Machine-learning estimates (not calculations)

At the ML-HSE06 level, HfTlLiCl6 in P-31c shows a predicted Eg of 4.42 eV.
According to ML-HSE06, LiBeAsO4 in R3 has a predicted Eg of 6.40 eV.
At the ML-HSE06 level, CoAl3O6 in R3 shows a predicted Eg of 4.91 eV.
At the ML-HSE06 level, Sr2MnRhO6 in I4/m shows a predicted Eg of 0.00 eV.
At the ML-HSE06 level, NbAl2Sb in P-4m2 shows a predicted Eg of 0.00 eV.
According to ML-HSE06, InAlY6SbS13 in P1 has a predicted Eg of 1.04 eV.
At the ML-HSEsol level, Al2PbO4 in Pna21 shows a predicted Eg of 4.90 eV.
At the ML-HSE06 level, Th2CsAs3 in P-3m1 shows a predicted Eg of 1.24 eV.